Neural-network predictions for real and hypothetical materials:

AgZn2GaTe4 (P21/m)
functional: ML-r²SCAN+rVV10
F_vib(200 K): -14.7 meV atom⁻¹

La₃₁Zr₃Ru (No. 185)
functional: ML-DFT (r2SCAN)
crystallographic density Dx: 6.20 g/cc

Ag2PbS3 (Cmc21)
functional: ML-DFT (r2SCAN)
maximum shear piezoelectric coefficient d: 27.0 pC/N

YSe2 (C2/c), (111) surface, from the bulk band edges
functional: ML-hybrid DFT (HSE06)
conduction band minimum below the vacuum level: 4.63 eV

SnS₂F₁₂ (No. 148)
functional: ML-HSE06+D3
estimated minimum direct band gap: 6.41 eV

Co₂Ge₃O₃ (No. 143)
functional: ML-DFT (r2SCAN)
effective hole mass parallel to the ab plane: 1.70 mₑ

BaRaPdO4 (P1)
functional: ML-DFT (r2SCAN)
r2SCAN band gap without spin-orbit coupling: 0.80 eV

Sr₂Zn₇Si (No. 115)
functional: ML-DFT (r2SCAN)
width of the hyperbolic region: 0.000 eV

Ac8Zr4Se7SN8 (I4/mmm)
functional: ML-r²SCAN + SOC
valence-band spin-splitting coefficient α: 0.0000 eV Å

ordered Ta₂.₅Nb₂.₅Se₄ (No. 64)
functional: ML-DFT (r2SCAN)
resistivity–mean free path product along the best axis: 27.5 ×10⁻¹⁶ Ω m²

ordered Na₀.₅Li₀.₅NbO₂ (No. 164)
functional: ML-DFT (r2SCAN)
V/N: 10.03 A^3/atom

Fm-3m LiI(100) on P4/nmm Bi2OS2(001)
functional: ML-r²SCAN+rVV10
interface dipole (ID): 0.18 eV

Mg₂InGa₆ (No. 71)
functional: ML-DFT (r2SCAN)
F_vib(50 K): 25.1 meV atom⁻¹

AlTe₂S₆ (No. 1)
functional: ML-r²SCAN+rVV10
estimated band-gap deformation potential dE_g/d ln V: 1.09 eV

ScSi₂NbO₈ (No. 139)
functional: ML-r²SCAN shifted to the HSE06 gap
n∞: 2.00

Bi₇Ru₁₆TaO₄₈ (No. 162)
functional: ML-DFT (r2SCAN)
energy of the lowest non-ferromagnetic order relative to the ferromagnetic state: -62 meV per magnetic atom